Estimated by a model fitted to DFT

[surrogate HSE06 hybrid DFT] hafnon (hafnium(IV) silicate), Ga_Si–C_O pair (remark: shallow levels aren't counted): (1-/2-) charge transition level above the VBM = 4.23 eV
[estimated r2SCAN meta-GGA] 4H-carborundum (#186), Caᵢ migration, 2+ charge state: migration barrier = 2.22 eV
[ML-estimated HSE06 hybrid DFT] diamond cubic elemental silicon, Feᵢ–As_Si pair: pair binding energy (As_Si[1+] + Feᵢ[0] -> (As_Si–Feᵢ)[1+], positive = bound) = -0.01 eV
[ML-HSE06 hybrid DFT] quartz (silicon(IV) oxide) (#154), Naᵢ–Cuᵢ pair: pair binding energy (n-type limit, EF = Ec, positive = bound) = -0.01 eV
[ML-predicted HSE06 hybrid DFT] monoclinic HfO2 (P21/c), O on Hf's site next to Sn on Hf's site (remark: shallow levels aren't counted): (0/1-) charge transition level above the VBM = 3.18 eV
[ML-predicted HSE06 hybrid DFT] indium gallium zinc oxide (#10), v_In–La_Zn pair, alloy in an ordered configuration: pair binding energy (La_Zn[1+] + v_In[3-] -> (La_Zn–v_In)[2-], positive = bound) = 1.34 eV
[estimated HSE06 hybrid DFT] alpha-Al2O3 (R-3c), Br on O's site next to Zr on Al's site: pair binding energy (Br_O[1-] + Zr_Al[0] -> (Br_O–Zr_Al)[1-], positive = bound) = 1.56 eV
[estimated HSE06 hybrid DFT] cubic diamond (carbon), Niᵢ–v_C pair (remark: shallow levels aren't counted): (1-/2-) charge transition level above the VBM = 4.8 eV
[estimated r2SCAN meta-GGA] ZrSiO4 (I41/amd), C migration by the vacancy mechanism, zircon-type, on O's site, paired with a vacancy of O, charge 0: migration barrier = 2.27 eV
[estimated HSE06 hybrid DFT] α-gallium mononitride, Gaᵢ–Cuᵢ pair (remark: shallow levels aren't counted): (2+/0) charge transition level above the VBM = 2.7 eV
[ML-predicted HSE06 hybrid DFT] ordered Hf₀.₅Zr₀.₅O₂ (#7), S_O–Ge_Hf pair, alloy in an ordered configuration (remark: shallow levels aren't counted): (2+/0) charge transition level above the VBM = 2.13 eV
[ML-HSE06 hybrid DFT] c-diindium trioxide, Sc_In–Mo_In pair (remark: shallow levels aren't counted): (2+/1+) charge transition level above the VBM = 2.39 eV
[surrogate r2SCAN meta-GGA] tetragonal zirconium(IV) oxide (#137), Asᵢ migration, 1- charge state: migration barrier = 0.89 eV
[surrogate HSE06 hybrid DFT] wurtzite beryllium monoxide, Cuᵢ–In_Be pair (remark: shallow levels aren't counted): (2+/1+) charge transition level above the VBM = 5.98 eV
[ML-HSE06 hybrid DFT] rutile SnO2 (P42/mnm), interstitial Cr next to interstitial N (remark: shallow levels aren't counted): (2+/1+) charge transition level below the CBM = 0.9 eV
[ML-estimated HSE06 hybrid DFT] anatase titanium(IV) oxide, Mnᵢ–v_O pair (remark: shallow levels aren't counted): (7+/6+) charge transition level above the VBM = 1.11 eV